Output of a DFT surrogate for possibly hypothetical materials

Nb₆PtNi [Pm3̄] by ML-r2SCAN → C12 115 GPa